Estimated by a model fitted to DFT

formula & symmetry & system & method & remark & transition level below conduction band (+2/+1) [eV] \\
\hline
beta-Ga2O3 & C2/m & Cd on Ga's site next to Ti on Ga's site & estimated HSE06 & shallow levels aren't counted & 3.95 \\